Estimated by a model fitted to DFT

formula	functional	remark	result
fcc Th(111)/NaTl-type LiGa(110) interface	ML-predicted r2SCAN+rVV10	-	work per unit area to separate the interface into two free surfaces 1.79 J m-2
Pm-3m MgAu(110) on Pnma NiSi(001)	ML-predicted r2SCAN+rVV10	-	work per unit area to separate the interface into two free surfaces 2.14 J m-2
cubic YZn(111)/rock-salt InTe(100) interface	ML-predicted r2SCAN+rVV10	-	work per unit area to separate the interface into two free surfaces 2.17 J m-2
hexagonal VB2(10-12)/tetragonal Ti4O5(001) interface	ML-predicted r2SCAN+rVV10	-	work per unit area to separate the interface into two free surfaces 2.97 J m-2
tetragonal TiAl(001)/L12 NbIr3(100) interface	ML-predicted r2SCAN+rVV10	-	work per unit area to separate the interface into two free surfaces 7.28 J m-2
CsCl-type TmTl(100)/orthorhombic SrHfO3(010) interface	ML-predicted r2SCAN+rVV10	this method failed a lab check: work of separation	work per unit area to separate the interface into two free surfaces 2.05 J m-2
P-3m1 Ta2C(10-10) on P63mc CdSe(10-10)	ML-predicted r2SCAN+rVV10	this method failed a lab check: work of separation	work per unit area to separate the interface into two free surfaces 2.17 J m-2
orthorhombic PtGe2(110)/CsCl-type TbZn(100) interface	ML-predicted r2SCAN+rVV10	-	work per unit area to separate the interface into two free surfaces 2.93 J m-2
P4/nmm CuMnAs(100) on Cmcm BaPd(010)	ML-predicted r2SCAN+rVV10	-	work per unit area to separate the interface into two free surfaces 1.28 J m-2
tetragonal MgSiAs2(110)/tetragonal AgGaS2(110) interface	ML-predicted r2SCAN+rVV10	-	work per unit area to separate the interface into two free surfaces 1.35 J m-2
Fm-3m Pd(100) on R-3 ScCl3(0001)	ML-predicted r2SCAN+rVV10	this method failed a lab check: work of separation	work per unit area to separate the interface into two free surfaces 0.48 J m-2
hexagonal TiSe(10-10)/tetragonal Ti5Si4(101) interface	ML-predicted r2SCAN+rVV10	-	work per unit area to separate the interface into two free surfaces 2.24 J m-2
interface between Ni(001) and AlN(10−10)	ML-predicted r2SCAN+rVV10	this method failed its lab check	reversible work per unit area to separate the interface into two free surfaces 2.78 J m-2
cubic VH2(110)/rock-salt InTe(110) interface	ML-predicted r2SCAN+rVV10	-	work per unit area to separate the interface into two free surfaces 1.26 J m-2
cubic TaC(100)/cubic ErSb(100) interface	ML-predicted r2SCAN+rVV10	-	work per unit area to separate the interface into two free surfaces 1.3 J m-2
fcc Rh(111)/orthorhombic K2PtS2(011) interface	ML-predicted r2SCAN+rVV10	this method failed a lab check: work of separation	work per unit area to separate the interface into two free surfaces 1.17 J m-2
I4/mcm Ni2B(101) on Fm-3m ZrO2(111)	ML-predicted r2SCAN+rVV10	this method failed a lab check: work of separation	work per unit area to separate the interface into two free surfaces 1.51 J m-2
R-3m TlErS2(0001) on Pnma YCuS2(001)	ML-predicted r2SCAN+rVV10	-	work per unit area to separate the interface into two free surfaces 0.48 J m-2
Ibam Ba2ZnSb2(110) on P63/mmc InSe(0001)	ML-predicted r2SCAN+rVV10	-	work per unit area to separate the interface into two free surfaces 0.34 J m-2
orthorhombic ScSi(010)/trigonal CaMg2N2(0001) interface	ML-predicted r2SCAN+rVV10	this method failed a lab check: work of separation	work per unit area to separate the interface into two free surfaces 1.15 J m-2
fcc Ag(110)/trigonal Pr2O2Se(01-11) interface	ML-predicted r2SCAN+rVV10	this method failed a lab check: work of separation	work per unit area to separate the interface into two free surfaces 0.84 J m-2
cubic SrTl(110)/hexagonal NbSi2(10-10) interface	ML-predicted r2SCAN+rVV10	-	work per unit area to separate the interface into two free surfaces 1.86 J m-2
Pm-3m VTc(110) on Pm-3m FeNi3(110)	ML-predicted r2SCAN+rVV10	-	work per unit area to separate the interface into two free surfaces 5.21 J m-2
cubic Li3Sb(111)/rhombohedral CaMgC2O6(10-14) interface	ML-predicted r2SCAN+rVV10	-	work per unit area to separate the interface into two free surfaces 0.78 J m-2